formula & method & remark & hole barrier from the first layer into the second [eV] \\
\hline
indium antimonide–In$_{0.5}$Al$_{0.375}$Ga$_{0.125}$As heterointerface grown on Al$_{0.375}$Ga$_{0.625}$P(110) & ML-HSE06 with spin–orbit coupling & this method failed a lab check & 1.45 \\
Ga$_{0.6875}$In$_{0.3125}$As–aluminum arsenide heterointerface grown on AlAs$_{0.375}$Sb$_{0.625}$(001) & ML-HSE06 with spin–orbit coupling & this method failed a lab check & 0.45 \\